Estimates, from a fitted model

# ML-estimated static relative permittivity; ML-estimated atomic volume [Å^3]; ML-estimated Debye temperature [K]
F (fluorine), 2.82 15.15 160
Hf3Sn0.8Ir0.2O8, 21.4 11.55 430
K2CoBr4, 5.7 32.6 150
CrSb2ZnO7, 13.5 11.12 510
CaBa3Ti4O12, 400 12.48 450
PrFeS3, 22.5 19.94 300
Na0.49Ag1.51MoO4, 9.0 13.94 240
Ca4GdFe3O10, 20.1 12.57 470
Bi0.54Y0.46VO4, 25.3 13.59 360
Ni3Sn3BF21, 4.97 13.03 330
Dy0.84Ho0.16MnO3, 17.8 11.66 450
K4Cu3HF11, 7.0 13.73 320
SrCoO2, 12.3 14.47 360
SbSm2GaO7, 18.6 12.37 490
MnRbI3O9, 9.1 16.44 220
TiVPF10, 6.4 14.85 240
Ba2PbMoS6, 22.4 26.4 200
BaW2O7, 20.0 14.11 280
SmNaNb2O7 (space group Pmc21), 40.7 12.96 450
PbTi0.43Sn0.57O3, 763 13.21 310
Cu4Ta2O9, 14.9 11.67 370
VGaCoO6, 10.7 12.00 440
NdSc0.95Al0.05O3, 23.9 12.78 520
LaTaSe4, 24.4 25.5 200
BaCa4Ta4O15, 36.0 13.12 420
Ba2NbInMo0.018W0.002O6.06, 30.9 14.17 460
Sr4LaB3O10, 11.2 14.17 400
Pb0.74Ca0.26TiO3, 236 12.41 380
AlGa5Sb6, 15.1 28.6 270
Ba3Mo2N6 (space group I4/mmm), 19.7 18.06 300
SrZr(SiO3)3, 8.0 13.52 560
Zr2N2O, 24.4 12.31 550